Calculated results with some random noise added

approximate HSE06 run on 4H-SiC in P63mc, Ti_Si substitutional defect and one As atom in place of a host Si atom on neighbouring sites finished: binding energy with pair and constituents neutral = 1.02 eV
approximate HSE06 run on β-Ga2O3, Fe occupying one Ga site immediately neighbouring Mg substituting for Ga finished: binding energy associated with Fe_Ga(+1) + Mg_Ga(0) → Fe_Ga–Mg_Ga(+1) = 0.33 eV
approximate HSE06 run on zinc-blende InP in F-43m, Cd in place of one In atom next to a H_i interstitial finished: binding energy of the pair in charge state 0 = 0.68 eV
approximate HSE06 run on wurtzite AlN, substitutional Li on the Al sublattice paired with S on the N site finished: binding energy (positive if they attract) (Li_Al(+1) + S_N(+1) → Li_Al–S_N(+2)) = 0.79 eV
approximate HSE06 run on wurtzite GaN in P63mc, first-neighbour pair formed by substitutional Si on the Ga site and F at a site normally held by N finished: binding energy with the Fermi level at mid-gap = -1.31 eV
approximate HSE06 run on monoclinic HfO2, complex of the Mg-on-Hf substitution and Nb at a site normally held by Hf at nearest-neighbour separation finished: reaction energy gain for Mg_Hf(-2) + Nb_Hf(+1) → Mg_Hf–Nb_Hf(-1) = 0.39 eV
approximate HSE06 run on HfZrO4 in Pc, Al on Hf's site next to Mg on Hf's site, an ordered alloy (remark: the host may rearrange around Al_Hf–Mg_Hf(+1); a lower state of Al_Hf–Mg_Hf(+1) may be missing; the host may rearrange around Mg_Hf(+1); a lower state of Mg_Hf(+1) may be missing) finished: pair binding energy (Al_Hf(0) + Mg_Hf(+1) → Al_Hf–Mg_Hf(+1)) = 1.29 eV
approximate HSE06 run on crystalline InGaZnO4, with Ga and Zn ordered in rows, Al replacing a Ga atom next to a Ga vacancy (remark: the host may rearrange around Al_Ga–v_Ga(0); Al_Ga–v_Ga can rearrange into a lower defect; the host may rearrange around v_Ga(0); v_Ga can rearrange into a lower defect) finished: energy released by the reaction Al_Ga(0) + v_Ga(0) → Al_Ga–v_Ga(0) = 0.38 eV
approximate HSE06 run on α-quartz SiO2, nearest-neighbour pair of As at a site normally held by Si and a single F interstitial (remark: the host may rearrange around As_Si–F_i(-2); F_i can rearrange into a lower defect) finished: binding energy (attraction positive) for As_Si(-1) + F_i(-1) → As_Si–F_i(-2) = -0.39 eV
approximate HSE06 run on 2H-MoS2 in P63/mmc, N on the S site paired with Ti replacing a Mo atom finished: binding energy at E_F = the valence band's top = 0.13 eV
approximate HSE06 run on sapphire (Al2O3), C_Al-C_Al complex finished: defect-pair binding energy for C_Al(+1) + C_Al(+2) → C_Al–C_Al(+3) = 0.74 eV
approximate HSE06 run on monoclinic ZrO2, Hf occupying one Zr site in the first coordination shell of a single Ca atom replacing Zr (remark: the host may rearrange around Ca_Zr–Hf_Zr(0); the host may rearrange around Ca_Zr(0)) finished: binding energy evaluated at the host's own trapped hole's level = 0.31 eV
approximate HSE06 run on diamond cubic Si in Fd-3m, complex of an In atom occupying a Si site and an extra, interstitial Co atom finished: binding energy (positive if they attract) (between neutral defects) = 1.58 eV
approximate HSE06 run on bixbyite In2O3, hafnium at an indium site paired with a fluorine atom at an interstitial site (remark: Hf_In–F_i can rearrange into a lower defect; F_i can rearrange into a lower defect) finished: binding energy (positive if they attract) (Hf_In(+1) + F_i(0) → Hf_In–F_i(+1)) = 0.17 eV
approximate HSE06 run on HfSiO4 in I41/amd, nearest-neighbour configuration of the Al-on-Si substitution and the Ti-on-Hf substitution finished: binding energy (attraction positive) for Al_Si(0) + Ti_Hf(0) → Al_Si–Ti_Hf(0) = 0.67 eV
approximate HSE06 run on B4 ZnO, Mg on the Zn sublattice directly beside a vacancy on the Zn sublattice finished: binding energy (positive if they attract) (between neutral defects) = -0.14 eV
approximate HSE06 run on wurtzite BeO, 1NN complex of substitutional B on the Be site with Li occupying one Be site (remark: B_Be–Li_Be(-6) can rearrange into a lower defect; some electrons of B_Be–Li_Be(-6) may be the host's own; B_Be–Li_Be(-6) may not be converged; B_Be(-4) can rearrange into a lower defect; B_Be(-4) may not be converged) finished: pair binding energy at total charge -6 = -1.97 eV
approximate HSE06 run on bulk 2H-WSe2, complex of substitutional chlorine on the selenium sublattice and oxygen in place of one selenium atom finished: binding energy when E_F lies at the conduction band's bottom = 0.39 eV
approximate HSE06 run on tungstenite (WS2) in P63/mmc, Cl on S's site next to Nb on W's site finished: binding energy (Fermi level at the conduction band's bottom) = -0.01 eV